Machine-learning estimates, not calculations

compound & symmetry & system & functional & remark & result \\
\hline
α-Al2O3 & - & nearest-neighbor pair of a Cl atom at an interstitial site and Zn at an Al site & ML-predicted HSE06 & - & fixed-charge binding energy for Zn_Al(-1) + Cl_i(+1) → Zn_Al–Cl_i(0) 0.96 eV \\
orthorhombic Si2N2O & - & sodium on the silicon site next to a Cl_i interstitial & ML-estimated HSE06 & - & reaction energy gain for Na_Si(+1) + Cl_i(+1) → Na_Si–Cl_i(+2) 1.08 eV \\
2H-WSe2 & - & Mo on the W sublattice next to the Na_W substitutional defect & ML-estimated HSE06 & - & binding energy of the -3 complex -0.1 eV \\
beta-Ga2O3 & C2/m & Al on the Ga site next to Fe replacing a Ga atom & ML-estimated HSE06 & shallow levels aren't counted & ε(0/-1) − E_V 3.78 eV \\
monoclinic ZrO2 & - & complex of Nb at a Zr site and a Cr interstitial & ML-predicted HSE06 & - & binding energy (positive if they attract) (Fermi level at mid-gap) -0.11 eV \\
monoclinic HfO2 & - & first-neighbour pair formed by the Li_Hf substitutional defect and Cd at a site normally held by Hf & estimated HSE06 & - & binding energy in the neutral charge state 1.05 eV \\
SnO2 & - & interstitial Pt with charge 0, rutile & ML-predicted HSE06 & - & hopping barrier for long-range diffusion 0.84 eV \\
hexagonal GaN & - & interstitial Be adjacent to an interstitial Be atom & ML-estimated HSE06 & - & binding energy at E_F = the conduction band's bottom -0.05 eV \\